# A fitted model's guesses for possibly hypothetical materials (not first-principles results)

With ML-r2SCAN+rVV10, we obtain for WMo$_{3}$Se$_{4}$O$_{4}$ (P3m1) a ZPVE of 55.3 meV per atom.

Calculations on NiGaGeAs (R3m) with ML-r2SCAN+rVV10 yield a density of states at the Fermi energy including spin-orbit interaction of 0.324 per eV per atom.